Estimated by a model fitted to DFT

Crystal  Method  Remark  W_sep [J/m2]
V2GaC (0001) (P63/mmc) grown on Nb2O5 (001) (C2/c)  ML-estimated r2SCAN+rVV10  this method failed a lab check: work of separation  2.86
ZrO2 (101) (P42/nmc) grown on PbSe (100) (Fm-3m)  ML-estimated r2SCAN+rVV10  -  0.55
Pm-3m HoMg(110) on Cmcm CaTi2O4(001)  ML-estimated r2SCAN+rVV10  -  2.04
V2MoO8 (010) (Cmm2) grown on ZrO2 (110) (Fm-3m)  ML-estimated r2SCAN+rVV10  -  1.41
LuMg (110) (Pm-3m) grown on Xe (111) (Fm-3m)  ML-estimated r2SCAN+rVV10  this method failed a lab check: work of separation  0.19
ZnS (110) (F-43m) grown on CaO (100) (Fm-3m)  ML-estimated r2SCAN+rVV10  -  0.42
Pm-3m VTc(110) on Pm-3m TiRe(111)  ML-estimated r2SCAN+rVV10  -  5.19
TiSi (001) (Pnma) grown on Bi2Se3 (0001) (R-3m)  ML-estimated r2SCAN+rVV10  this method failed a lab check: work of separation  0.85
P63/mmc Cd(10-10) on F-43m SiC(110)  ML-estimated r2SCAN+rVV10  this method failed a lab check: work of separation  1.79
Ca (110) (Fm-3m) grown on LaAsTe (001) (Pnma)  ML-estimated r2SCAN+rVV10  this method failed a lab check: work of separation  1.39
LiC (112) (Immm) grown on Cs2PtCl6 (110) (Fm-3m)  ML-estimated r2SCAN+rVV10  -  0.26
LiGa (111) (Fd-3m) grown on CdS (111)B (F-43m)  ML-estimated r2SCAN+rVV10  this method failed a lab check: work of separation  1.23
RbNdO2 (0001) (R-3m) grown on Li2CN2 (101) (I4/mmm)  ML-estimated r2SCAN+rVV10  -  0.21
HoHg (110) (Pm-3m) grown on Ti3O (0001) (P-31c)  ML-estimated r2SCAN+rVV10  -  3.12
Zr2Ni (110) (I4/mcm) grown on HoHg (110) (Pm-3m)  ML-estimated r2SCAN+rVV10  -  2.8
Cmcm HfGe2(010) on P-421c Pd4Se(110)  ML-estimated r2SCAN+rVV10  -  3.78
NiS (10-11) (R3m) grown on V3Si (100) (Pm-3n)  ML-estimated r2SCAN+rVV10  -  4.04
OsO2 (110)/Ta (110) interface  ML-estimated r2SCAN+rVV10  this method has passed no lab check, and failed one on pairs that react  4.57
Cu2CdGeTe4 (110) (I-42m) grown on NbRuSb (110) (F-43m)  ML-estimated r2SCAN+rVV10  -  1.6
NdCd (111) (Pm-3m) grown on ZrO2 (111) (Fm-3m)  ML-estimated r2SCAN+rVV10  this method failed a lab check: work of separation  1.3
Mo3Ga (111) (Pm-3n) grown on PdGe (011) (Pnma)  ML-estimated r2SCAN+rVV10  -  3.66
AlSb (110) (F-43m) grown on NaBr (100) (Fm-3m)  ML-estimated r2SCAN+rVV10  -  0.26
NaI (100) (Fm-3m) grown on Sr4As2O (001) (I4/mmm)  ML-estimated r2SCAN+rVV10  -  0.35
PtCoO2 (0001) (R-3m) grown on ZrRu (111) (Pm-3m)  ML-estimated r2SCAN+rVV10  -  5.61
LuPd (110) (Pm-3m) grown on KMgH3 (110) (Pm-3m)  ML-estimated r2SCAN+rVV10  this method failed a lab check: work of separation  1.24
Y2C (0001) (R-3m) grown on TmMg (100) (Pm-3m)  ML-estimated r2SCAN+rVV10  -  1.99
Na2PtO2 (011) (Immm) grown on 4H SiC (10-10)  ML-estimated r2SCAN+rVV10  -  1.85
Si (100) (Fd-3m) grown on SnTe (110) (Fm-3m)  ML-estimated r2SCAN+rVV10  -  1.14
Pm-3m ZrRu(100) on Fm-3m LaS(100)  ML-estimated r2SCAN+rVV10  -  2.6
ScSi (111) (Cmcm) grown on PtSb (10-10) (P63/mmc)  ML-estimated r2SCAN+rVV10  -  1.66
BaMoO3 (100) (Pm-3m) grown on RbHoSe2 (10-11) (R-3m)  ML-estimated r2SCAN+rVV10  this method failed a lab check: work of separation  0.84
Ag2SeO4 (011) (Fddd) grown on MnF2 (100) (P42/mnm)  ML-estimated r2SCAN+rVV10  -  0.62